Rb<sub>2</sub>Na<sub>3</sub>InI<sub>6</sub> (P-1) | ML-r2SCAN+rVV10 | mean electron mass 0.77 m_e
Tl<sub>2</sub>O<sub>2</sub>(SeO<sub>3</sub>) (Aem2) | ML-r2SCAN, without spin-orbit coupling, over all directions | mean electron mass 0.67 m_e
C<sub>20</sub>H<sub>20</sub>Cl<sub>2</sub>CuN<sub>4</sub>O<sub>2</sub> (P-1) | ML-r2SCAN+rVV10 | mean electron mass 22.1 m_e
RbGeBr<sub>3</sub> (R3m) | ML-r2SCAN+rVV10 | mean electron mass 0.29 m_e
MgBeH<sub>4</sub> (Cmcm) | ML-DFT (r2SCAN) | mean electron mass 0.55 m_e
orthorhombic RbNH2SO3 (Pbca) | ML-HSE06 with spin-orbit coupling where it matters, over all directions | mean electron mass 0.51 m_e
C<sub>9</sub>H<sub>11</sub>ClFNCo (P-1) | ML-r2SCAN+rVV10 | mean electron mass 15.4 m_e
ZrO(SO4) (C2/c) | ML-HSE06 with spin-orbit coupling where it matters, over all directions | mean electron mass 1.79 m_e
Si<sub>16</sub>H<sub>15</sub>Se<sub>2</sub>O<sub>2</sub>F (P-1) | ML-r2SCAN+rVV10 | mean electron mass 1.94 m_e
Sr<sub>2</sub>CoO<sub>3</sub> (Immm) | ML-DFT (r2SCAN) | mean electron mass 1.52 m_e
RbMnAsBr<sub>6</sub> (P312) | ML-r2SCAN+U+rVV10 | mean electron mass 1.70 m_e
BaLa<sub>2</sub>Fe<sub>2</sub>O<sub>7</sub> (P2<sub>1</sub>/c) | ML-r2SCAN+U | mean electron mass 20.6 m_e
NaYMgF<sub>6</sub> (C2) | ML-DFT (r2SCAN) | mean electron mass 0.61 m_e
CsCeSe2 (R-3m) | ML-r2SCAN+rVV10 | mean electron mass 8.8 m_e
Sr2NF (Fd-3m) | ML-DFT (r2SCAN) | mean electron mass 0.41 m_e
Fr2LiScI6 (Cm) | ML-r2SCAN+rVV10 | mean electron mass 3.1 m_e